Machine-learning estimates, not calculations

estimated HSE06 gives a nearest-neighbor pair of a Zn_In substitution and Ba in place of one In atom in zinc-blende InP (remark: shallow levels aren't counted) a thermodynamic -1/-2 level above the valence band of 0.73 eV.

ML-predicted HSE06 gives an extra Li atom between lattice sites directly beside the K-on-Hf substitution in monoclinic HfO2 [P21/c] a complex binding energy for total charge -2 of 1.07 eV.

ML-estimated HSE06 predicts that a complex of W at a Cu site and a C interstitial in cuprite Cu2O (remark: shallow levels aren't counted) has a ε(+1/0) − E_V of 0.57 eV.

estimated HSE06 predicts that the Fe_Al-Nb_Al complex in α-Al2O3 [R-3c] has a binding energy (positive if they attract) (Fe_Al(-2) + Nb_Al(-1) → Fe_Al–Nb_Al(-3)) of 0.41 eV.

ML-HSE06 gives the La-on-Al substitution paired with the Al vacancy at nearest-neighbour distance in wurtzite AlN (remark: shallow levels aren't counted) a transition level above valence band (+1/0) of 1.15 eV.

estimated HSE06 predicts that the Ge_La-Nb_La pair in hexagonal La2O3 has a binding energy associated with Ge_La(-1) + Nb_La(+1) → Ge_La–Nb_La(0) of 0.57 eV.

ML-predicted HSE06 predicts that the C_Zr-Ga_Zr pair in monoclinic ZrO2 (remark: shallow levels aren't counted) has a E(-1/-3) − E_VBM of 4.34 eV.

ML-r2SCAN predicts that P interstitial in charge state +1 in GaN (wurtzite) has a migration energy of 1.2 eV.

estimated HSE06 predicts that Cl on C's site next to S on Si's site in 4H-SiC has a binding energy (positive if they attract) (Cl_C(0) + S_Si(0) → Cl_C–S_Si(0)) of 2.29 eV.

estimated HSE06 predicts that Al on Hf's site next to Hf on Zr's site in Hf0.5Zr0.5O2 in hafnia's polar orthorhombic form, with Hf and Zr in alternate (001) planes (remark: shallow levels aren't counted) has an energy of the -2/-3 transition above the valence band top of 5.48 eV.

estimated HSE06 predicts that Mo substituting for B in the first coordination shell of a single Y atom replacing B in h-BN [P63/mmc] (remark: shallow levels aren't counted) has a 0/-1 level relative to the VBM of 4.53 eV.

ML-HSE06 predicts that Ca on Al's site next to interstitial N in rhombohedral LaAlO3 [R-3c] has an energy released by the reaction Ca_Al(-1) + N_i(-1) → Ca_Al–N_i(-2) of 0.09 eV.

estimated r2SCAN predicts that Be-site Ge with an adjacent Be vacancy with charge 0 in BeO (wurtzite) has a long-range migration barrier of 2.29 eV.

ML-estimated r2SCAN gives Ag-site Sb with an adjacent Ag vacancy in Ag [Fm-3m] (fcc) a migration barrier of 0.59 eV.

ML-estimated HSE06 predicts that the nearest-neighbour configuration of substitutional La on the Si site and Cl at a site normally held by N in orthorhombic Si2N2O has an association energy for Cl_N(+2) + La_Si(0) → Cl_N–La_Si(+2) of 1.28 eV.

ML-r2SCAN gives interstitially diffusing Ta, q = +3 in GaSb (zinc-blende) a hopping barrier for long-range diffusion of 1.45 eV.

estimated HSE06 gives F on Se's site next to Ta on W's site in 2H-WSe2 a pair binding energy (F_Se(0) + Ta_W(-1) → F_Se–Ta_W(-1)) of 0.47 eV.

surrogate HSE06 hybrid DFT predicts that substitutional Si on the As site paired with vanadium at an interstitial site in zinc-blende GaAs [F-43m] (remark: shallow levels aren't counted) has a charge-state transition level (+1/0) referenced to the VBM of 0.75 eV.

estimated HSE06 predicts that Na occupying one Y site and a single Cu atom replacing Y side by side in cubic Y2O3 [Ia-3] (remark: shallow levels aren't counted) has a position of the 0/-1 level above the VBM of 1.11 eV.

ML-predicted HSE06 gives substitutional O on the N site adjacent to a single Zr atom replacing Si in β-Si3N4 a complex binding energy, O_N(-1) + Zr_Si(0) → O_N–Zr_Si(-1) of 1.16 eV.

ML-estimated HSE06 gives substitutional In on the Zn site paired with one P atom in place of a host Zn atom at nearest-neighbour distance in wurtzite ZnO a pair binding energy for a Fermi level at the conduction band's bottom of -0.25 eV.

estimated HSE06 gives lithium substituting for gallium next to a V_Ga vacancy in β-Ga2O3 [C2/m] a Fermi-level-dependent binding energy at the host's own trapped hole's level of 0.91 eV.

ML-estimated HSE06 predicts that Al on Ge's site next to I on Ge's site in diamond-cubic Ge has a fixed-charge binding energy for Al_Ge(-1) + I_Ge(+2) → Al_Ge–I_Ge(+1) of 1.05 eV.

ML-estimated HSE06 gives Nb on Ga's site next to Se on P's site in zinc-blende GaP a neutral complex dissociation energy of 0.95 eV.

ML-HSE06 gives titanium on the tin site paired with a tin vacancy in romarchite (SnO) a binding energy (positive if they attract) (Ti_Sn(0) + v_Sn(-2) → Ti_Sn–v_Sn(-2)) of 0.05 eV.

ML-predicted HSE06 gives one Cu atom in an interstitial position paired with one Cu atom in an interstitial position at nearest-neighbour distance in diamond cubic Si [Fd-3m] a binding energy for Cu_i(0) + Cu_i(0) → Cu_i–Cu_i(0) of 0.63 eV.

ML-HSE06 predicts that the Hf_Mo-Ta_Mo pair in bulk 2H-MoS2 has an energy gain upon Hf_Mo(0) + Ta_Mo(-1) → Hf_Mo–Ta_Mo(-1) of -0.03 eV.

surrogate HSE06 predicts that a complex of substitutional Mo on the Ga sublattice and O substituting for As in CuAu-I ordered InGaAs2 [P-4m2] (an ordered alloy) has a binding energy (positive if they attract) (Mo_Ga(0) + O_As(+1) → Mo_Ga–O_As(+1)) of 0.37 eV.

estimated HSE06 predicts that the 1NN complex of Al substituting for Ga with Ag occupying one Ga site in InGaZnO4 [P2/m] (an ordered alloy) has a defect-pair binding energy for Ag_Ga(+1) + Al_Ga(0) → Ag_Ga–Al_Ga(+1) of 0.12 eV.

ML-predicted HSE06 predicts that Mo on Ti's site next to a vacancy of Sr in tetragonal SrTiO3 [I4/mcm] has a pair binding energy at total charge +2 of 0.11 eV.

surrogate HSE06 gives a single Ca atom replacing Ge and Cl at an interstitial site side by side in rutile GeO2 (remark: shallow levels aren't counted) a ε(+3/+2) measured down from the conduction band edge of 3.61 eV.